A fitted model's guesses for possibly hypothetical materials (not calculations).

With ML-r²SCAN+rVV10, we obtain for Tl2Ge2Se5 in Imma, #74 a hole density of states mass of 2.14 m_e.
With ML-r²SCAN+rVV10, we obtain for Tl3NaY2S6 in C2/m a hole density of states mass of 0.64 m_e.
With ML-DFT-r2SCAN, we obtain for SnCrO4 (tin chromium oxide) in P213, #198 a hole density of states mass of 9.0 m_e.
Calculations on C32H22Br2Co2O4Pd in P-1 with ML-r²SCAN+rVV10 yield a hole density of states mass of 13.2 m_e.
With ML-DFT-r2SCAN, we obtain for ThIrSb in F-43m a hole density of states mass of 1.99 m_e.
With ML-DFT-r2SCAN, we obtain for Ag2HfAs2S6 in C2/m a hole density of states mass of 1.20 m_e.
Calculations on Ba2CaCo2O6 in R-3m with ML-r²SCAN+U yield a hole density of states mass of 6.6 m_e.
Calculations on CsRb2At3 in P-3m1, #164 with ML-r²SCAN+rVV10 yield a hole density of states mass of 3.82 m_e.
With ML-DFT-r2SCAN, we obtain for SrSc2S4 (strontium scandium sulfide) in Pnma, #62 a hole density of states mass of 1.06 m_e.
Calculations on K13Rb3NaNpCl21 in P-31c, #163 with ML-r²SCAN+rVV10 yield a hole density of states mass of 14.4 m_e.
With ML-r²SCAN+rVV10, we obtain for C14H18O2 in P-1, #2 a hole density of states mass of 7.9 m_e.
Calculations on Ta2CdFeGeF18 in Fm-3m with ML-r²SCAN+U yield a hole density of states mass of 19.7 m_e.
Calculations on CaZn3Ta2N6 (calcium zinc tantalum nitride) in C2/m, #12 with ML-DFT-r2SCAN yield a hole density of states mass of 0.95 m_e.
Calculations on CsMgScS3 in Cmcm with ML-r²SCAN+rVV10 yield a hole density of states mass of 2.20 m_e.
With ML-DFT-r2SCAN, we obtain for Gd2H4S in R-3m, #166 a hole density of states mass of 0.45 m_e.
Calculations on WSb2O8 in Cmcm with ML-r²SCAN+rVV10 yield a hole density of states mass of 4.4 m_e.